At the ML-r2SCAN meta-GGA level, monoclinic Ag3ZnGaAl in P21/m, No. 11 shows a plasma frequency of 6.33 eV. According to ML-r2SCAN meta-GGA, orthorhombic SrFe4Ag in Pmma, No. 51 has a plasma frequency of 3.56 eV. According to ML-r2SCAN meta-GGA, tetragonal Zr4InSn7 in I-4m2, No. 119 has a plasma frequency of 2.43 eV. According to ML-r2SCAN meta-GGA, tetragonal Zr4Sc3CoTc12 in I4/mmm, No. 139 has a plasma frequency of 3.69 eV. At the ML-r2SCAN meta-GGA level, Co4Ni4Rh in I4/mmm shows a plasma frequency of 5.83 eV. At the ML-r2SCAN meta-GGA level, CaPtP2 in Pca21 shows a plasma frequency of 1.13 eV. According to ML-r2SCAN meta-GGA, BaZn4Ge4 in P42/nmc has a plasma frequency of 3.42 eV. According to ML-r2SCAN+rVV10, rhombohedral Ir3Pt8 in R-3, No. 148 has a plasma frequency of 5.12 eV. According to ML-r2SCAN meta-GGA, tetragonal Ni3Ca2 in P4/mbm, No. 127 has a plasma frequency of 2.73 eV. According to ML-r2SCAN meta-GGA, NdOs4Ge12 in Im-3 has a plasma frequency of 2.33 eV. According to ML-r2SCAN meta-GGA, ErZnSn in P63mc has a plasma frequency of 2.86 eV. At the ML-r2SCAN meta-GGA level, monoclinic Pa3Ru7P4 in C2/m, No. 12 shows a plasma frequency of 1.99 eV.